Surrogate-model predictions

We ran ML-estimated r2SCAN+rVV10 on a film of hexagonal MoC(112̄0) on cubic LiGa(111) and found that its work of separation is 2.21 J/m².

We ran ML-estimated r2SCAN+rVV10 on a film of cubic TmTl(110) on cubic SiC₂N₄(110) (remark: this method failed a lab check: work of separation) and found that its work of separation is 1.29 J/m².

We ran ML-estimated r2SCAN+rVV10 on a film of cubic CoSi(100) on orthorhombic Na₂PtO₂(001) (remark: this method failed a lab check: work of separation) and found that its work of separation is 0.79 J/m².

We ran ML-estimated r2SCAN+rVV10 on a film of hexagonal AlN(101̄0) on orthorhombic Ag₂SO₄(111) and found that its work of separation is 1.71 J/m².

When a film of cubic InTe(100) on cubic HfN(100) is calculated with ML-estimated r2SCAN+rVV10, the work of separation is 1.69 J/m².

We ran ML-estimated r2SCAN+rVV10 on a film of cubic Cu(111) on orthorhombic SrY₂O₄(100) (remark: this method failed a lab check: work of separation) and found that its work of separation is 0.79 J/m².

We ran ML-estimated r2SCAN+rVV10 on P63/mmc Dy(0001) on R-3m SmSI(0001) (remark: this method failed a lab check: work of separation) and found that its work of separation is 0.87 J/m².

We ran ML-estimated r2SCAN+rVV10 on a film of cubic Cu(110) on monoclinic HgCdO₂(010) (remark: this method failed a lab check: work of separation) and found that its work of separation is 1.47 J/m².

When a film of monoclinic Co₂Al₉(001) on cubic PbTiO₃(100) is calculated with ML-estimated r2SCAN+rVV10 (remark: this method failed a lab check: work of separation), the work of separation is 2.34 J/m².

We ran ML-estimated r2SCAN+rVV10 on R-3m Bi4Se3(0001) on P6/mmm ScB2(11-20) and found that its work of separation is 1.8 J/m².

We ran ML-estimated r2SCAN+rVV10 on a film of rhombohedral Sb(0001) on cubic Ag(111) and found that its work of separation is 1.01 J/m².

When a film of cubic MgAu(111) on cubic ZnSe(110) is calculated with ML-estimated r2SCAN+rVV10 (remark: this method failed a lab check: work of separation), the work of separation is 0.82 J/m².

We ran ML-estimated r2SCAN+rVV10 on a film of trigonal Nd₂O₂Se(011̄1) on orthorhombic LiC(101) and found that its work of separation is 0.94 J/m².

When a film of cubic ScB₁₂(100) on cubic TbMg(110) is calculated with ML-estimated r2SCAN+rVV10, the work of separation is 3.13 J/m².

We ran ML-estimated r2SCAN+rVV10 on a film of hexagonal Zr(0001) on cubic MgAl₂O₄(111) (remark: this method failed a lab check: work of separation) and found that its work of separation is 2.84 J/m².

When a film of trigonal TiTe₂(0001) on cubic VRh₃(100) is calculated with ML-estimated r2SCAN+rVV10, the work of separation is 1.99 J/m².

We ran ML-estimated r2SCAN+rVV10 on a film of hexagonal Ru(0001) on tetragonal La₂O₂Te(101) (remark: this method failed a lab check: work of separation) and found that its work of separation is 0.92 J/m².

When a film of hexagonal NiAs(101̄1) on cubic BeS(110) is calculated with ML-estimated r2SCAN+rVV10 (remark: this method failed a lab check: work of separation), the work of separation is 0.77 J/m².

We ran ML-estimated r2SCAN+rVV10 on Ir(001) on Mo2B(101) (CuAl2 structure) (remark: this method has passed no lab check, and failed one on pairs that react) and found that its work of separation is 6.04 J/m².

We ran ML-estimated r2SCAN+rVV10 on a film of cubic Au(100) on tetragonal CdZnTe₂(100) [zincblende (110)] (remark: this method failed a lab check: work of separation) and found that its work of separation is 1.08 J/m².

When P63/mmc Nb2GaC(0001) on P-3m1 Rb2PtC2(10-10) is calculated with ML-estimated r2SCAN+rVV10 (remark: this method failed a lab check: work of separation), the work of separation is 0.52 J/m².

We ran ML-estimated r2SCAN+rVV10 on a film of orthorhombic Y₃Ge₅(011) on tetragonal AlGaAs₂(001) [zincblende (100)] (remark: this method failed a lab check: work of separation) and found that its work of separation is 1.43 J/m².

When a film of cubic YZn(110) on cubic Pt(111) is calculated with ML-estimated r2SCAN+rVV10, the work of separation is 4.62 J/m².

We ran ML-estimated r2SCAN+rVV10 on Fm-3m LaTe(100) on I41md NbAs(001) and found that its work of separation is 2.1 J/m².